# Neural-network predictions (not simulated directly)

monoclinic Sr<sub>3</sub>P<sub>3</sub>N<sub>7</sub> [#13]
functional: ML-r2SCAN
vibrational free energy at 200 K: 79.7 meV per atom

tetragonal KNa(OH)<sub>2</sub> [#140]
functional: ML-r2SCAN
vibrational free energy at 200 K: 117.6 meV per atom

orthorhombic CaTi<sub>6</sub>V<sub>2</sub>Sb<sub>6</sub>Pb<sub>12</sub>O<sub>45</sub> [#44]
functional: ML-r2SCAN
vibrational free energy at 200 K: 44.5 meV per atom

tetragonal Y<sub>2</sub>IrH<sub>6</sub> [#115]
functional: ML-r2SCAN
vibrational free energy at 200 K: 141.3 meV per atom

orthorhombic Ra<sub>3</sub>ZnO<sub>4</sub> [#31]
functional: ML-r2SCAN
vibrational free energy at 200 K: 9.4 meV per atom

triclinic Mn<sub>2</sub>H<sub>8</sub>Br<sub>3</sub>CuNO [#2]
functional: ML-r2SCAN+rVV10
vibrational free energy at 200 K: 148.1 meV per atom

orthorhombic IO<sub>2</sub>F [#19]
functional: ML-r2SCAN+rVV10
vibrational free energy at 200 K: 44.7 meV per atom

trigonal ScPdGaO<sub>6</sub> [#163]
functional: ML-r2SCAN+U
vibrational free energy at 200 K: 61.0 meV per atom

SrRhAsF [Cmcm]
functional: ML-r2SCAN
vibrational free energy at 200 K: 9.7 meV per atom

K2SnS3 [Pnma]
functional: ML-r2SCAN
vibrational free energy at 200 K: 2.4 meV per atom

PbGeVO6 [P42nm]
functional: ML-r2SCAN
vibrational free energy at 200 K: 62.1 meV per atom

tetragonal RaSrMnTe<sub>3</sub> [#107]
functional: ML-r2SCAN+rVV10
vibrational free energy at 200 K: -25.6 meV per atom

Ca4MgZn6Po3S8 [P-1]
functional: ML-r2SCAN
vibrational free energy at 200 K: 5.9 meV per atom

Gd2CoGe2 [C2/m]
functional: ML-r2SCAN
vibrational free energy at 200 K: -1.0 meV per atom

orthorhombic Sc<sub>4</sub>InS<sub>2</sub> [#63]
functional: ML-r2SCAN
vibrational free energy at 200 K: 19.8 meV per atom

monoclinic PdSnO<sub>3</sub> [#15]
functional: ML-r2SCAN+U
vibrational free energy at 200 K: 54.9 meV per atom